# Approximate values from a learned model for materials that may not exist

| Formula | Space group | Case | Functional | Remark | Result |
|---|---|---|---|---|---|
| Mg5S3O2 | P63mc | at 300 K | ML-r²SCAN | - | isotopically pure lattice thermal conductivity 9 W/(m K) |
| a-Mo–Zr–N (45 at.% Mo, 21 at.% Zr and 34 at.% N) | - | - | ML-r²SCAN | a learned potential made the glass | density 8.0 g/cm³ |
| a-Ge–Te–S (31 at.% Ge, 13 at.% Te and 56 at.% S) | - | - | ML-r²SCAN | a learned potential made the glass | static dielectric constant 8 |
| BaSrBeAlN₃ | #2 | neutral nitrogen monovacancy, in the nitrogen-rich limit | ML-r²SCAN | - | formation energy 3.8 eV |
| a-SiTiAlOx (Si:Ti:Al = 84:9:7) | - | - | an ML model of a learned potential | - | density 2.2 g/cm³ |
| CaPd₂Al(221) slab | #123 | - | ML-r²SCAN | - | surface energy 1.0 J/m2 |
| AlPO₄(101̄2)–Ru(0001) interface | - | - | ML-r2SCAN+rVV10 with HSE06 band edges | - | electron barrier 2.9 eV |
| Gd₂BiO₂(103) on a MgAl₂O₄(100) substrate | - | - | ML-r2SCAN+rVV10 with HSE06 band edges | this method failed a lab check; 4f levels left out | electron barrier 2.8 eV |
| Si₃Ge(110) [diamond structure (100)]/hexagonal ZnSe(112̄0) interface | - | - | ML-r2SCAN+rVV10 with HSE06 band edges | - | valence offset (film less substrate) 1.1 eV |
| Al2O3 | C2/m | interstitial C, in the growth that favours it most | ML-r2SCAN with HSE06 band edges | further charges may be stable | formation energy with Fermi level in mid gap 6.3 eV |
| HfIrPdGa | #119 | - | ML-r²SCAN | - | plasma frequency 1.9 eV |
| TaO₂(100)/CaGa₄O₇(100) | - | - | ML-r2SCAN+rVV10 | this method failed a lab check | work of separation 2.1 J/m² |
| Ir | Fm-3m | dilute Cu solute | ML-r²SCAN | - | heat of solution from its element 0.5 eV |
| NaNbS2 | P63/mmc | - | ML-r²SCAN | without LO-TO splitting | highest zone-center phonon frequency 421 cm-1 |
| LiNbN₂ | #62 | - | ML-r²SCAN | - | electronic permittivity by r2SCAN 8 |
| Mg(101̄1) on a PtP₂(100) substrate | - | - | ML-r2SCAN+rVV10 with HSE06 band edges | this method failed a lab check | electron barrier 1.0 eV |
| K₂PdF₄ | #12 | fluorine monovacancy | ML-r2SCAN with HSE06 band edges | further charges may be stable | transition level above valence band (0/-1) 3.5 eV |
| TaSn2 on Si(111), with segregated La | - | - | ML-r2SCAN with HSE06 band edges | this method failed a lab check | electron barrier 0.4 eV |
| bilayer NiI2 | - | - | ML-r2SCAN+rVV10 | this method failed a lab check | work of separation 0.23 J/m² |
| Au₂RuTe₃ | #6 | - | ML-r²SCAN | without LO-TO splitting | highest zone-center phonon frequency 220 cm-1 |
| Ba₂CeF₈ | #12 | - | ML-HSE | - | electronic permittivity 2.5 |
| Pa₂UO₇ | #166 | oxygen-site chlorine, in the growth limit that most favours this defect | ML-r2SCAN with HSE06 band edges | further charges may be stable | formation energy with Fermi level in mid gap 2.0 eV |
| La8NaGa7O24 | P-1 | - | ML-HSE | - | estimated band gap 0.1 eV |
| Co₂WSn | #225 | - | ML-r²SCAN | - | plasma frequency 3.7 eV |